Within ML-r2SCAN, hexagonal P5N6 [P6_3/mcm, #193] is found to have a lowest free-carrier plasma energy of 0.76 eV.

YTa2Ge6 [C222] was studied in ML-r2SCAN, where its lowest free-carrier plasma energy equals 3.40 eV.

rhombohedral Sn2SbSi [R3m, #160] was studied in ML-r2SCAN+rVV10, where its lowest free-carrier plasma energy equals 5.09 eV.

Within ML-r2SCAN, tetragonal TaVSi2 [P4/mmm, #123] is found to have a lowest free-carrier plasma energy of 4.60 eV.

orthorhombic GaPd3Ba2 [Cmcm, #63] was studied in ML-r2SCAN, where its lowest free-carrier plasma energy equals 2.10 eV.

monoclinic PdNiLa3 [P2_1/c, #14] was studied in ML-r2SCAN, where its lowest free-carrier plasma energy equals 1.66 eV.

TaMg2 [I4/mmm] was studied in ML-r2SCAN, where its lowest free-carrier plasma energy equals 3.60 eV.

Within ML-r2SCAN, rhombohedral AlZn16Ca2 [R3m, #160] is found to have a lowest free-carrier plasma energy of 4.33 eV.